Compound & Space group & Theory & Result \\
\hline
molybdenum silver carbide Mo$_{6}$AgC & No. 107 & ML-r2SCAN & plasma frequency 4.1 eV \\
Ca2MgHf3Ge4 & P-4m2 & ML-r2SCAN & plasma frequency 2.7 eV \\
strontium cobalt germanide SrCoGe$_{2}$ & No. 63 & ML-r2SCAN & plasma frequency 3.2 eV \\
scandium hafnium nitride ScHf$_{5}$N$_{5}$ & No. 160 & ML-r2SCAN & plasma frequency 3.8 eV \\
Cu2Rh5Si & Pbam & ML-r²SCAN, from the Fermi surface & mean plasma frequency 3.3 eV \\
Ba$_{3}$Mg$_{6}$Si$_{3}$Ge$_{4}$Pt$_{4}$ & No. 174 & ML-r2SCAN & plasma frequency 3.0 eV \\
intermetallic SrMnRuGa$_{2}$ & No. 119 & ML-r2SCAN & plasma frequency 3.0 eV \\
intermetallic Pd$_{5}$Zr$_{2}$Ga & No. 139 & ML-r2SCAN & plasma frequency 3.4 eV \\
intermetallic DyZn$_{12}$ & No. 139 & ML-r2SCAN & plasma frequency 5.8 eV \\
hafnium vanadium silicide Hf$_{3}$V$_{3}$Si$_{4}$ & No. 139 & ML-r2SCAN & plasma frequency 2.5 eV \\
intermetallic ScAg$_{2}$Zn & No. 216 & ML-r2SCAN & plasma energy in r2SCAN 5.3 eV \\
intermetallic Y$_{4}$Cu$_{3}$Ga & No. 166 & ML-r2SCAN & plasma frequency 3.9 eV \\